Rough figures, taken from calculations and perturbed at random

Calculations on the (H$_{\mathrm{i}}$ + Mg$_{\mathrm{B}}$) complex in h-BN with approximate HSE06 yield an E$_{bind}$ ((Mg$_{\mathrm{B}}$–H$_{\mathrm{i}}$) (q = -2) formed from Mg$_{\mathrm{B}}$ (q = -1) + H$_{\mathrm{i}}$ (q = -1), isolated defects minus complex) of -0.32 eV.
Calculations on the (Zn$_{\mathrm{Sn}}$ + Ta$_{\mathrm{Sn}}$) complex in tetragonal rutile SnO$_{2}$ with approximate HSE06 yield a (0/-) defect level above the top of the valence band of 1.4 eV.
With approximate r²SCAN, we obtain for migration of the hafnium interstitial in InP (charge state +2) a migration barrier in all three dimensions of 0.59 eV.
With approximate HSE06, we obtain for the (Al$_{\mathrm{Si}}$ + Al$_{\mathrm{Si}}$) complex in β-Si$_{3}$N$_{4}$ an E$_{bind}$ (Fermi energy at mid-gap, isolated defects minus complex) of -0.87 eV.